Values estimated by a neural network for real and hypothetical materials (not simulated directly)

Crystal; Space group; Case; Functional; Remark; Result
amorphous 80Bi₂O₃–14Y₂O₃–6Lu₂O₃ (mol%); -; -; ML-r²SCAN+rVV10; a learned potential made the glass; Young's modulus of elasticity 46.7 GPa
MgUON₂ (010); P2₁2₁2₁, No. 19; -; an ML model of the study of adsorption in HSE06 (starting from r²SCAN's structures); -; energy of adsorption of CO from the Heyd–Scuseria–Ernzerhof (HSE06) functional -0.84 eV
Cs₃CeY₂S₆; C2/m, No. 12; -; ML-r²SCAN+rVV10; -; estimated energy band gap 0.66 eV
Sn(100)/scheelite-type BaWO₄(001) interface; -; -; ML-r²SCAN+rVV10 with HSE06 band edges; -; n-SBH 2.15 eV
Ta₂InC (101̄1); P6₃/mmc, No. 194; -; ML-r2SCAN; -; hydrogen adsorption energy calculated with the r²SCAN functional -0.97 eV
HfZrSn₂N₄; P2/m, No. 10; -; ML-r2SCAN; -; shear elastic modulus 65 GPa
Ga(010)/wurtzite-type BeO(101̄0) interface; -; -; ML-r²SCAN+rVV10 with HSE06 band edges; -; n-SBH 5.27 eV
Mn3Br7Cl; P3m1; -; ML-HSE06; -; estimated energy band gap 0.00 eV
Pd; I4/mmm, No. 139; single lanthanum impurity atom; ML-r2SCAN; -; ΔH_sol (elemental solute reference) -2.83 eV
CuZn(110)/antifluorite-type Li₂O(111) interface; -; -; ML-r²SCAN+rVV10 with HSE06 band edges; -; n-SBH 5.25 eV
BiInO₃; Pna2₁, No. 33; W substitutional on In (WIn), under the most favorable growth conditions for the defect; ML-r²SCAN with HSE06 band edges; further charges may be stable; formation energy with the Fermi level at midgap 1.51 eV
Na₁₆Ca₄Br₃Cl₂₁; Cmcm, No. 63; calculated at 300 K; ML-r²SCAN+rVV10; -; isotopically pure lattice thermal conductivity 1.18 W/(m K)
IrPtInGe; Pmn2₁, No. 31; -; ML-r2SCAN; -; estimated energy band gap 0.00 eV
Ca₂Sn₃O₈; C2/m, No. 12; -; ML-HSE06; -; electronic dielectric constant 3.30
a-Ag₁₆Se₆₁Te₂₃; -; -; ML-r²SCAN with HSE06's shift; "a learned potential made the glass; this method failed a lab check"; estimated Eg (Tauc) 0.58 eV
Ba₄ZnCa (110); P4/nmm, No. 129; -; ML-r2SCAN; -; work function Φ 2.47 eV
cuprite (Cu₂O); -; N substitutional on O (NO); ML-HSE06; further charges may be stable; ε(0/-) − Ev 0.53 eV
NiNbSbO₆; P4₂nm, No. 102; -; ML-r²SCAN+U; -; shear elastic modulus 97 GPa
AgFeO₂; Pna2₁, No. 33; -; ML-r2SCAN; without LO-TO splitting; maximum zone-center phonon frequency (no LO-TO splitting) 697 cm^-1
PtIn₂/O-terminated diamond(001) contact; -; -; ML-r²SCAN with HSE06 band edges; this method failed a lab check; n-SBH 3.28 eV
YAgSe₂; P2₁2₁2₁, No. 19; -; ML-r2SCAN; -; compression modulus 56 GPa
cubic Rh(111)/tetragonal CaGeN₂(001) interface, lattice match 2; -; -; ML-r²SCAN+rVV10 with HSE06 band edges; this method failed a lab check; n-SBH 2.59 eV
NbW₂C; Cmcm, No. 63; -; ML-r2SCAN; -; estimated energy band gap 0.00 eV
CaZrN₂; I4̄2d, No. 122; N-site vacancy (VN); ML-DD-RSH-CAM; further charges may be stable; ε(+/0) − Ev 3.12 eV